Estimated by a model fitted to DFT

[estimated hybrid DFT (HSE06)] ferroelectric orthorhombic HfO2, calcium–titanium defect pair (CaHf–TiHf): Eb (positive means attraction) for Ca_{Hf}[2-] + Ti_{Hf}[0] → (Ca_{Hf}–Ti_{Hf})[2-] = 0.28 eV